Estimates, from a fitted model

compound | ML-estimated shear modulus G [GPa]
ordered Sr0.5Ba0.5CO3 26.5
Cu3Si 61
Ga(FeB)2 100
TbSn0.8Ge1.2 41.4